Surrogate-model predictions

With ML-r²SCAN+rVV10, we obtain for orthorhombic Bi₂TeO₆(010) with a hexagonal YB₂(112̄0) overlayer (remark: this method failed a lab check: work of separation) a work of separation of 3.19 J/m².

Calculations on Fm-3m ScSb(100) on Fm-3m TiC(100) with ML-r²SCAN+rVV10 yield a work of separation of 1.1 J/m².

With ML-r²SCAN+rVV10, we obtain for rhombohedral CuAlO₂(011̄2) with a hexagonal C(0001) overlayer (remark: this method failed a lab check: work of separation) a work of separation of 0.36 J/m².

With ML-r²SCAN+rVV10, we obtain for TiO₂(100) [P4₂/mnm] with a tetragonal CsN₃(112) overlayer a work of separation of 0.56 J/m².

With ML-r²SCAN+rVV10, we obtain for cubic C(111) with a cubic CdF₂(111) overlayer a work of separation of 0.96 J/m².

With ML-r²SCAN+rVV10, we obtain for tetragonal CuAl₂(110) with a cubic LiTl(110) overlayer a work of separation of 1.43 J/m².

Calculations on Ni(001) on YTaO4(010) (M′-fergusonite structure) with ML-r²SCAN+rVV10 (remark: this method failed a lab check: a work of adhesion's change between two substrates) yield a work of separation of 1.14 J/m².

With ML-r²SCAN+rVV10, we obtain for Pm-3m HoMg(110) on Cmc21 MoP2(010) a work of separation of 2.82 J/m².

Calculations on Ru(0001) on top of WC-terminated W₂C(110) with ML-r²SCAN+rVV10 (remark: this method has passed no lab check, and failed one on pairs that react) yield a work of separation of 4.85 J/m².

Calculations on P63/mmc Ru(0001) on I-42m V3S(110) with ML-r²SCAN+rVV10 yield a work of separation of 4.38 J/m².

Calculations on monoclinic Pt₃Si(111̄) with a tetragonal TaO₂(110) overlayer with ML-r²SCAN+rVV10 yield a work of separation of 1.66 J/m².

Calculations on monoclinic Cu₆Sn₅(100) with an orthorhombic Co₂Si(001) overlayer with ML-r²SCAN+rVV10 yield a work of separation of 2.79 J/m².

With ML-r²SCAN+rVV10, we obtain for tetragonal BaTiO₃(100) with a tetragonal Cu₂CdSnTe₄(001) overlayer a work of separation of 0.54 J/m².

With ML-r²SCAN+rVV10, we obtain for monoclinic BiS₂(101̄) with an orthorhombic CuSe₂(101) overlayer (remark: this method failed a lab check: work of separation) a work of separation of 0.38 J/m².

Calculations on cubic Cs₂PtCl₆(111) with a trigonal Ge₂Sb₂Te₅(0001) overlayer with ML-r²SCAN+rVV10 yield a work of separation of 0.25 J/m².

With ML-r²SCAN+rVV10, we obtain for tetragonal Ba₂Nb₅O₉(001) with a tetragonal Sn(110) overlayer a work of separation of 1.05 J/m².